# Values estimated by a neural network

Formula & Space group & System & Method & Remark & Result \\
\hline
orthorhombic U3Bi2Pb3Au2S10 & C222_1 & - & ML-r2SCAN+rVV10 & - & bulk modulus 57 GPa \\
monoclinic DyMoO4Br & C2/m & (001) slab, from the bulk band edges & ML-r2SCAN & 4f levels left out & ionization potential 7.75 eV \\
Sr6In2O & Fm-3m & (110) surface & ML-RPBE & - & adsorption energy of Cl by RPBE -2.88 eV \\
amorphous Te64Bi24Ga12 oxide & - & - & ML-r2SCAN with HSE06's shift & a learned potential made the glass; this method failed a lab check & estimated Tauc gap 3.64 eV \\
hexagonal Nb-Co-Zn compound Nb2CoZn3 & P6_3/mmc & (20-21) slab & ML-r2SCAN & - & surface energy 2.11 J/m² \\
a-Ga30Ge20Se10S40 (at.%) & - & - & ML-r2SCAN+D3 & a learned potential made the glass & estimated gap without tail states 1.90 eV \\
c-BN(001)/PdSn interface & - & - & ML-r2SCAN with HSE06 band edges & this method failed a lab check & electron barrier 3.27 eV \\
Cu4Sn3Sb & P3m1 & (11-20) surface & ML-r2SCAN+rVV10 & - & surface energy 0.89 J/m² \\
4H-SiC(000-1)/LaSi interface & - & - & ML-r2SCAN & - & interface energy 1.77 J/m² \\
rhombohedral Sr2Pu2Sc6Ga2Ir2Pd5 & R3m & - & ML-r2SCAN & - & formation energy -0.76 eV per atom \\
cubic magnesium tantalum oxide Mg2Ta2O5 & Im-3m & (111) slab & ML-RPBE & - & adsorption energy of Cl by RPBE -2.21 eV \\
BaNbO3(110) on top of P2O5(100) & - & - & ML-r2SCAN+rVV10 with HSE06 band edges & this method failed a lab check & electron barrier 1.40 eV \\
ZrSiSe/1L-HfS2 & - & - & ML-r2SCAN+rVV10 & - & unrelaxed work of separation 0.25 J/m² \\
amorphous HfO2 with a largely disordered Hf3Mn metal gate & - & - & ML-r2SCAN & a learned potential made the glass; this method failed a lab check & effective work function 3.56 eV \\
monoclinic barium magnesium zirconium oxide BaMg2Zr2O7 & Pm & point defect Vac(Mg)×, Mg-rich growth conditions & ML-r2SCAN & - & formation energy 8.25 eV \\
TiSnWO7 & P21/c & - & ML-r2SCAN & - & bulk modulus 133 GPa \\
Zn8TlAl7As8S8 & R3m & (01-12) surface & ML-r2SCAN & - & ionization potential 5.56 eV \\
trigonal Sc-Fe-Sn-Ru compound Sc5FeSnRu & P-3m1 & (0001) slab & ML-r2SCAN & - & work function 3.36 eV \\
trigonal In18Mo2SeO36 & P-3 & - & ML-HSE06 & - & estimated band gap 3.08 eV \\
a-Ga21Se79 & - & - & an ML model of a learned potential & - & density 4.36 g/cm³ \\
Al0.9375Ga0.0625N/In0.0625Ga0.9375N interface, coherently strained to (0001)-oriented AlN & - & - & ML-HSE06 + spin-orbit coupling & this method failed a lab check & hole barrier from the first layer into the second -0.99 eV \\
a-(SiO2)0.847(K2O)0.058(ZrO2)0.095 & - & - & ML-r2SCAN+rVV10 & a learned potential made the glass & formation energy -3.00 eV/atom \\
AuCu3 on GaN(000-1) & - & - & ML-r2SCAN with HSE06 band edges & this method failed a lab check & electron barrier 2.25 eV \\
amorphous Ge95In5 oxide & - & - & ML-r2SCAN & a learned potential made the glass & static dielectric constant 6.03 \\
tetragonal magnesium cadmium zinc selenide MgCd2ZnSe4 & I-4 & - & ML-r2SCAN & - & electronic permittivity by r2SCAN 5.76 \\
CeCrClO6 & P-31c & - & ML-r2SCAN+U & - & shear modulus 50 GPa \\
orthorhombic nickel zirconium selenide NiZrSe5 & Cmcm & - & ML-r2SCAN+rVV10 & - & estimated band gap 0.00 eV \\
monoclinic silver palladium rhodium oxide Ag2Pd2RhO6 & C2/m & (20-1) slab & ML-r2SCAN & - & work function 5.25 eV \\
orthorhombic Al2SF4 & Pban & - & ML-r2SCAN & - & hole mass 1.71 m_e \\
orthorhombic barium calcium magnesium telluride BaCaMgTe3 & Pnma & 300 K & ML-r2SCAN+rVV10 & - & isotopically pure lattice thermal conductivity 1.17 W/(m K) \\
BaCa2V2Fe6O17 & C2 & - & ML-HSE06 & - & electronic permittivity 4.51 \\
CdSe & F-43m & interstitial Se & ML-HSE06 & further charges may be stable & transition level above valence band (+1/0) 0.40 eV \\